ML-r2SCAN+U and HSE06 predicts that FeSrF₆ in P1̄ has a static k value of 9.9.
ML-r2SCANh predicts that MgInAlSiS6 in P31 has a static k value of 8.0.
ML-r2SCAN predicts that SrSiTeO₆ in P3̄1c has a static k value of 8.8.
ML-r2SCAN+U and HSE06 predicts that Fe₁₁Cs₆TeO₂₂ in Pnnm has a static k value of 10.9.
ML-r2SCAN and r2SCAN+rVV10 predicts that MgCd3Te4 in P-4m2 has a static k value of 9.4.
ML-r2SCAN gives Cd₂MgS₃ in Cc a static k value of 7.9.
ML-r2SCAN predicts that RbGeF₃ in R3m has a static k value of 8.2.
ML-r2SCAN and r2SCAN+rVV10 predicts that TlBiW2O8 in C2/c has a static k value of 32.4.